ML-r2SCAN+rVV10 gives a-Hf-C-H (45 at.% C and 4 at.% H, balance Hf, mass density 2.538 g cm⁻³) (remark: a learned potential made the glass) a mean bond length of 2.173 Å. ML-r2SCAN+rVV10 shifted to the HSE06 gap gives GaSO3Cl2F (space group C2, No. 5) a reciprocal dispersive power of 53.9. ML-r2SCAN shifted to the HSE06 gap gives LiCaLaH6 (space group P3, No. 143) a static refractive index n(0) of 2.07. ML-r2SCAN+rVV10 gives AlPSe2S2 (space group P1, No. 1) a vib. free energy (100 K) of 42.1 meV/atom.